Please note that all values here are machine-learned estimates of the indicated method's results, not actual calculations or measurements. Some random noise has been added.

Applied to an interface holding 7.4 atoms/nm² of Mn between Nb(110) and TiAl-ended Ti3AlN(111) (remark: not checked against measurements), ML-estimated r2SCAN meta-GGA gives the impurity-modified work of separation as 3.7 J/m2.
Within the ML-estimated r2SCAN meta-GGA approximation, the segregation energy (minimum dopant energy over interface sites minus its energy within the semiconductor) for Ni at an interstitial site at the Si(001) face beneath a layer of TiPdGe (remark: an idealized interface) takes the value about -1.57 eV.
Q: What is the ML-estimated HSE06 hybrid DFT binding energy (positive if they attract) (between neutral defects) for the Mn_{i}–H_{O} center in fluorite CeO2? A: about 2.16 eV.
The value we adopt for the ML-estimated HSE06 hybrid DFT complex binding energy (positive means attraction) for neutral pair from neutral constituents of Fe on Si's site next to Sn on N's site in Si2N2O (Cmc21) is 4.3 eV.
Method: ML-estimated r2SCAN meta-GGA; property: segregation energy (negative when the best interface site is more stable than a site inside the semiconductor); structure: the Hf5Si3/Ge(111) interface with a single Mg atom replacing Ge (remark: an idealized interface); value: -2.5 eV.
